Predictions of a model fitted to DFT for real and hypothetical materials.

Calculations on monoclinic Zn7Cu3Hg7As7Rh35 in C2, no. 5 with ML-r2SCAN (remark: probably metallic, and in good metals electrons carry most of the heat) yield a κL,min of 0.807 W m-1 K-1.

Calculations on orthorhombic Sr4FeGa2S6F4 in Pnma, no. 62 with ML-r2SCAN yield an electron effective mass along [001] of 11.3 mₑ.

Calculations on LiCN in R3m with ML-HSE06+D3 yield an estimated smallest direct gap of 7.60 eV.

Calculations on VNb12Al3 in R-3m with ML-r2SCAN yield a transverse sound velocity of 2.77 km/s.

Calculations on tetragonal sodium tetrahydridoborate in P42/m, no. 84 with ML-r2SCAN yield a net spin moment of 0.000 μB/atom.

With ML-r2SCAN, we obtain for tetragonal TaRuCu2 in I4/mmm, no. 139 a ⟨ε2^inter⟩ (800–2500 nm) of 17.5.

With ML-r2SCAN, we obtain for hexagonal MgTaGa in P-6m2, no. 187 an energy of the lowest-lying plasmon of 16.7 eV.

With ML-r²SCANh, we obtain for triclinic Cd8Pt8BiV7S8 in P1, no. 1 a density ρ of 9.3 g cm⁻³.

Calculations on CoRh3Al4 in P4/mmm with ML-r2SCAN yield a normalized volume derivative of the magnetic moment, (V/M)(dM/dV) of 2.91.

Calculations on orthorhombic ScCu5 in Cmmm, no. 65 with ML-r2SCAN (remark: probably metallic, and in good metals electrons carry most of the heat) yield a κL,min of 0.96 W m-1 K-1.

Calculations on orthorhombic Sr2ZnBi2 in Cmc21, no. 36 (absolute temperature 300 K) with ML-r²SCAN+rVV10 yield a lattice thermal conductivity along the c axis of 0.76 W m-1 K-1.

With ML-r²SCAN+U, we obtain for Tl2Ga2Mo2O11 in P212121 a mh* along c of 13.5 mₑ.

Calculations on Cu6TiGeS8 in F-43m with ML-r2SCAN yield a solar-weighted absorptance of an optically thick sample of 70.1 %.

With ML-r2SCAN, we obtain for monoclinic Sr2CaWO6(100) surface in P21/c, no. 14 (from the bulk band edges) a CBM depth below vacuum of 2.46 eV.

Calculations on C3H3F7Ti3 in P-1 with ML-r²SCAN+rVV10 yield an elastic tensor component C66 of 17.9 GPa.

With ML-r2SCAN, we obtain for monoclinic Ca4AgBi in C2/c, no. 15 a reflectivity at 650 nm of 50.8 %.

With ML-r2SCAN, we obtain for tetragonal Er8Os5Cu3 in P4/mmm, no. 123 a real part of the dielectric function at 633 nm of -3.3.

Calculations on N22H28F2O9 in C2 with ML-r²SCAN+rVV10 shifted to the HSE06 gap yield an ideal solar cell efficiency η (thickness L = 0.5 μm, direct absorption) of 0.0 %.

Calculations on RbErO2 (0001) on CdZnTe2 (100) [zincblende (110)], coincidence cell 2 with ML-r²SCAN+rVV10 with HSE06 band edges (remark: 4f levels left out) yield a conduction band offset Ec(RbErO2) − Ec(CdZnTe2) of 4.39 eV.

Calculations on tetragonal Ba2Cl3F in P42/nmc, no. 137 with ML-r²SCAN+rVV10 yield a universal anisotropic index of 0.30.

With ML-r2SCAN, we obtain for cubic Mn7Si in Fm-3m, no. 225 a Debye temperature θD from the average phonon frequency of 387 K.

With ML-r2SCAN, we obtain for tetragonal Sn2AuGaS4 in I-42m, no. 121 an elastic tensor component C11 of 65 GPa.

Calculations on a Ga self-interstitial (Ga_i) in orthorhombic Ga2CuC3 in Imm2, no. 44 (in the growth regime where the defect forms most readily) with ML-r²SCAN with HSE06 band edges (remark: further charges may be stable) yield a defect formation energy ΔHD,q (q = +1, EF = EV) of 3.16 eV.

Calculations on cubic Sr2OsH6 in Fm-3m, no. 225 with ML-r2SCAN yield a Debye temperature θD from the average phonon frequency of 1479 K.